At the ML-r²SCAN level, tetragonal Sc₂Mn₄GaGe₃ in No. 115 shows a bulk modulus of 85 GPa.
At the ML-r²SCAN level, V2Rh5Ga in Pbam shows a bulk modulus of 246 GPa.
According to ML-r²SCAN, NaGaTi2O6 in C2/c has a bulk modulus of 84 GPa.
At the ML-r²SCAN level, tetragonal CaCo₂BP in No. 107 shows a bulk modulus of 117 GPa.
According to ML-r2SCAN+D4, triclinic (Pt₄O₅)(O₈)₃ in No. 1 has a bulk modulus of 18.7 GPa.
At the ML-r2SCAN+U level, HfMn7NiPt2I20 in P31m shows a bulk modulus of 13.7 GPa.
At the ML-r2SCAN+rVV10 level, Hg11IrIn4S8 in P1 shows a bulk modulus of 31.1 GPa.
At the ML-r2SCAN+rVV10 level, triclinic BaRaAs₄F₂₄ in No. 1 shows a bulk modulus of 18.8 GPa.
According to ML-r²SCAN, hexagonal MgZr₂Zn₆ in No. 191 has a bulk modulus of 98 GPa.
At the ML-r²SCAN level, triclinic Al₄Si₄C₇ in No. 2 shows a bulk modulus of 194 GPa.
At the ML-r²SCAN level, trigonal Hf₄Al₂ON in No. 164 shows a bulk modulus of 162 GPa.
According to ML-r²SCAN, tetragonal Hf₈Ag₅Pb₂ in No. 139 has a bulk modulus of 101 GPa.
At the ML-r²SCAN level, cubic Hf₅VCo₁₈ in No. 225 shows a bulk modulus of 185 GPa.
At the ML-r²SCAN level, MoLi2 in Immm shows a bulk modulus of 56 GPa.
According to ML-r²SCAN, monoclinic VTi₂₃O₄₈ in No. 5 has a bulk modulus of 187 GPa.
According to ML-r²SCAN, trigonal Al₆Ga₆Fe₃Ru₂ in No. 156 has a bulk modulus of 126 GPa.